P2/c YTaO4(001) on Ia-3 Lu2O3(100) was studied in ML-r2SCAN+rVV10 (remark: this method failed a lab check), where its work of separation per unit area equals 1.69 J/m^2.
Within ML-HSE06, an As self-interstitial (As_i) in hexagonal GaAs (gallium monoarsenide) [P6_3mc] (remark: further charges may be stable) is found to have a charge-state transition level (+/0) referenced to the VBM of 0.49 eV.
Within ML-r2SCAN+D3, non-crystalline Ga–Ge–Sb–Se (2 at.% Ga, 7 at.% Ge, 6 at.% Sb and 85 at.% Se) (remark: a learned potential made the glass) is found to have an estimated Eg excluding tail states of 1.48 eV.
Within ML-r2SCAN+rVV10 on a learned potential's paths, Vac_Rh migration in Rh (elemental rhodium) (path: the easiest) is found to have an activation barrier for hopping of 1.87 eV.
Within ML-r2SCAN+rVV10, the cubic NaBr(100)/cubic Si(110) interface (remark: this method failed a lab check) is found to have a work of separation per unit area of 0.24 J/m^2.
Within ML-r2SCAN+rVV10, ZrNiPb half-Heusler is found to have an estimated bandgap energy of 0.49 eV.
a β-Ga1.25Al0.75O3/β-Al0.25In0.25Ga1.5O3 heterostructure, strained to β-Al2O3 (010) was studied in an ML model of a dielectric-dependent hybrid+SOC (remark: this method failed a lab check), where its band offset VBM(β-Al0.75Ga1.25O3) − VBM(β-Al0.25In0.25Ga1.5O3) equals -0.05 eV.
Within ML-r2SCAN, the (201) orthorhombic MnFe3Al2 surface [Cmmm] is found to have a work function of 4.57 eV.
Within ML-r2SCAN, tetragonal Ti2MoFe [P4/mmm] is found to have a Drude plasma frequency of 5.01 eV.
orthorhombic Mn3FeB2 [Fmm2] was studied in ML-r2SCAN, where its bulk elastic modulus equals 195 GPa.
Within ML-r2SCAN with HSE06 band edges, H in an interstitial position (H_i) in monoclinic Hg2Ge2AsP3 [C2] (under the most favorable growth conditions for the defect) (remark: further charges may be stable) is found to have a midgap formation energy of 1.02 eV.
Mg and Sc on each other's sites in Nd2ScMgO [P4/mmm] (charge: 0) was studied in ML-r2SCAN, where its energy required to interchange two atoms on nearby lattice sites equals 0.81 eV.